Estimates for ideal, clean interfaces

I41/amd YVO4(100)/Cmcm CaSO4(001) interface by ML-estimated r2SCAN+rVV10 => work of separation (WoS) 0.5 J/m²
Pm-3m ScAl3(110)/P21/m Nb2Se3(10-1) interface by ML-estimated r2SCAN+rVV10 => work of separation (WoS) 1.4 J/m²
P63/mmc PdTe(10-10)/P4/nmm BaHfN2(001) interface by ML-estimated r2SCAN+rVV10 (remark: this method failed a lab check: work of separation) => work of separation (WoS) 0.9 J/m²
Fd-3m ScNi2(110) on I4/mmm Na2HgO2(110) by ML-estimated r2SCAN+rVV10 (remark: this method failed a lab check: work of separation) => work of separation (WoS) 3.4 J/m²
P63/mmc Ru(10-10)/I4/mmm Bi2O2Te(112) interface by ML-estimated r2SCAN+rVV10 (remark: this method failed a lab check: work of separation) => work of separation (WoS) 1.9 J/m²
LiCl(001)–Ta(110) interface by ML-estimated r2SCAN+rVV10 (remark: this method failed a lab check: a work of adhesion's change between two substrates) => interfacial cleavage energy 0.3 J/m²
Pbcn Mo2C(111)/I4/m Ti5Se4(110) interface by ML-estimated r2SCAN+rVV10 => work of separation (WoS) 2.5 J/m²
Pnma Ir2Si(010)/Im-3m Fe(110) interface by ML-estimated r2SCAN+rVV10 => work of separation (WoS) 4.6 J/m²